Bi3MgNaBa7Se4 in Cmme | ML-r2SCAN+rVV10 | predicted band gap: 0.83 eV
GaNi12Zr3 in P4/mmm | ML-r²SCAN | predicted band gap: 0.00 eV
Mg5VCl12 in C2/m | ML-r2SCAN+U | predicted band gap: 3.63 eV
CeAsP4 in P21/m | ML-r²SCAN | predicted band gap: 0.06 eV